# Machine-learning estimates (not simulated directly)

[ML-DFT-HSE06] monoclinic LiNaO16Pd6 (space group C2/m): predicted E_g = 0.05 eV
[ML-DFT-HSE06] tetragonal IrMg4O20TaV5 (space group P4/nmm): predicted E_g = 1.64 eV
[ML-G0W0 with spin-orbit coupling] triclinic K2Mo2O7 (potassium dimolybdate) (space group P-1): predicted E_g = 6.15 eV
[ML-DFT-HSE06] tetragonal Al4Cu4O4P12Si7 (space group P-4): predicted E_g = 1.56 eV
[ML-DFT-HSE06] CoGe6Se2S7 (space group P21): predicted E_g = 1.67 eV
[ML-DFT-HSE06] BiHBrCl (space group R3m): predicted E_g = 3.31 eV
[ML-DFT-HSE06] triclinic AuBr2S2 (space group P-1): predicted E_g = 1.19 eV
[ML-DFT-HSE06] rhombohedral Ba2CeF11Zn2 (space group R3c): predicted E_g = 4.80 eV